Estimates for ideal, clean interfaces

With ML-r2SCAN+rVV10, we obtain for Ca(001) on LaAlO3(10−10) (rhombohedral perovskite structure) (remark: this method failed a lab check: a work of adhesion's change between two substrates) a work of separation of 1.1 J/m².
With ML-r2SCAN+rVV10, we obtain for hexagonal Ti<sub>3</sub>AlC<sub>2</sub>(0001) on cubic Al(110) a work of separation of 3.4 J/m².
Calculations on hexagonal TiSe(10-10) on cubic LaPd<sub>3</sub>(100) with ML-r2SCAN+rVV10 yield a work of separation of 2.1 J/m².
With ML-r2SCAN+rVV10, we obtain for tetragonal Hf<sub>3</sub>Te<sub>2</sub>(001) on orthorhombic Ca<sub>3</sub>Ti<sub>2</sub>O<sub>7</sub>(110) (remark: this method failed a lab check: work of separation) a work of separation of 0.4 J/m².
Calculations on orthorhombic TaB(010) on tetragonal AgGaTe<sub>2</sub>(101) with ML-r2SCAN+rVV10 (remark: this method failed a lab check: work of separation) yield a work of separation of 2.7 J/m².
Calculations on orthorhombic Cu<sub>3</sub>Sn(100) on cubic ThN(100) with ML-r2SCAN+rVV10 yield a work of separation of 2 J/m².
With ML-r2SCAN+rVV10, we obtain for cubic HfB<sub>12</sub>(100) on cubic AlP(100) (remark: this method failed a lab check: work of separation) a work of separation of 2.5 J/m².
With ML-r2SCAN+rVV10, we obtain for rhombohedral InSe(0001) on SiO<sub>2</sub>(110) [I-42d] a work of separation of 0.6 J/m².